Rough figures, taken from calculations and perturbed at random

| Crystal | Symmetry | System | Method | Remark | Result |
|---|---|---|---|---|---|
| rutile SnO2 | - | -1 state of Cl on interstitial sites | approximate r2SCAN | - | activation energy for migration (along [0 0 1]) 0.11 eV |
| SiGe, ordered as zinc blende (the real alloy is random) | - | H(i) [+1] | approximate r2SCAN | - | migration energy (in all three dimensions) 0.38 eV |
| HfO2 | Pca21 | Pd migration by the interstitial mechanism, polar orthorhombic, charge +2 | approximate r2SCAN | - | migration enthalpy (along [0 0 1]) 1.92 eV |
| ZnTe | F-43m | Sn_int in charge state 0, zinc-blende | approximate r2SCAN | - | energy barrier for diffusion (excluding formation) (in all three dimensions) 0.12 eV |
| WS2 | P63/mmc | interstitial Hf diffusion, bulk 2H, charge 0 | approximate r2SCAN | In r2SCAN a form with the displaced host atom further from the guest, or the host further rearranged, lies up to 0.2 eV below the lowest compact form; If the spin changes on the way, to 2 unpaired electrons, the barrier in r2SCAN could be as low as 0.64 eV; If the spin changes on the way, to 2 unpaired electrons, the barrier in HSE06 could be as low as 0.69 eV | energy barrier for diffusion (excluding formation) (within the (0 0 1) plane) 1.08 eV |
| BN | - | Zn on interstitial sites with charge +2, zinc-blende | approximate HSE06 | - | kinetic barrier to long-range diffusion (in all three dimensions) 1.57 eV |
| Si | - | B atom at an interstitial site in charge state -1, diamond-cubic | approximate r2SCAN | - | rate-limiting migration barrier (in all three dimensions) 0.84 eV |
| HfSiO4 | I41/amd | interstitial As atoms in charge state +3, zircon-type | approximate r2SCAN | - | rate-limiting migration barrier (in all three dimensions) 1.76 eV |
| rhombohedral LaAlO3 | - | Cl on interstitial sites in the +1 charge state | approximate r2SCAN | - | activation energy for migration (in all three dimensions) 1.14 eV |
| anatase TiO2 | - | O-site F with an adjacent O vacancy [+3] | approximate r2SCAN | The guest and the vacancy have formal charges of one sign, so they may repel, and be kept together only by the definition; The lowest form's or the saddle's largest moves, in the smaller cell and then in HSE06, add up to over 0.8 Å, so HSE06's value is less sure | energy barrier for diffusion (excluding formation) (in all three dimensions) 1.08 eV |
| bcc Nb | - | Nb-site Au with an adjacent Nb vacancy | approximate r2SCAN | - | long-range migration barrier (in all three dimensions) 1.07 eV |
| ZrSiO4 | I41/amd | Fe migration by the interstitial mechanism, zircon-type, charge 0, unpaired electrons: 2 | approximate r2SCAN | - | migration barrier (along [0 0 1]) 0.14 eV |
| ZnS | F-43m | interstitially diffusing Ti with charge +1, zinc-blende, unpaired electrons: 3 | approximate r2SCAN | If the spin changes on the way, to 1 unpaired electrons, the barrier in r2SCAN could be as low as 1.22 eV; If the spin changes on the way, to 1 unpaired electrons, the barrier in HSE06 could be as low as 1.34 eV | migration barrier (in all three dimensions) 1.57 eV |
| Y2O3 | Ia-3 | interstitially diffusing Ga with charge +3, bixbyite | approximate HSE06 | - | long-range migration barrier (in all three dimensions) 1.5 eV |
| ZnSe | - | H(i) with charge +1, zinc-blende | approximate r2SCAN | - | energy barrier for diffusion (excluding formation) (in all three dimensions) 0.53 eV |
| YF3 | - | H_i in charge state +1, orthorhombic | approximate r2SCAN | - | kinetic barrier to long-range diffusion (within the (0 1 0) plane) 0.74 eV |
| HfZrO4 | Pc | migration of interstitial chromium, ordered ferroelectric, charge +3, unpaired electrons: 3 | approximate r2SCAN | - | migration barrier (along [1 0 0]) 3.36 eV |
| C | Fd-3m | interstitial Cu, q = +1, diamond-cubic | approximate HSE06 | The lowest form's or the saddle's largest moves, in the smaller cell and then in HSE06, add up to over 0.8 Å, so HSE06's value is less sure | migration barrier (in all three dimensions) 0.31 eV |
| Ni | Fm-3m | substitutional Ti on the Ni sublattice diffusing with a Ni vacancy, fcc | approximate r2SCAN | - | migration barrier (in all three dimensions) 1.16 eV |
| ZnO | P63mc | vacancy-mediated Cd diffusion, wurtzite, on Zn's site, paired with a vacancy of Zn, charge -2 | approximate r2SCAN | - | hopping barrier for long-range diffusion (in all three dimensions) 1.43 eV |
| Cu | Fm-3m | Mo_Cu bound to a nearest-neighbour Cu vacancy, fcc | approximate r2SCAN | - | kinetic barrier to long-range diffusion (in all three dimensions) 1.12 eV |
| Al2O3 | - | interstitial Br atom with charge +1, corundum | approximate HSE06 | - | migration barrier (in all three dimensions) 1.94 eV |
| zinc-blende AlAs | - | vacancy-assisted Se on As sites (with V_As) [-2] | approximate r2SCAN | - | hopping barrier for long-range diffusion (in all three dimensions) 3.07 eV |
| BeO | - | diffusing Ge interstitials in the +4 charge state, wurtzite | approximate HSE06 | In r2SCAN another form that isn't compact lies up to 0.2 eV below the one that the barrier counts from | energy barrier for diffusion (excluding formation) (in all three dimensions) 2.94 eV |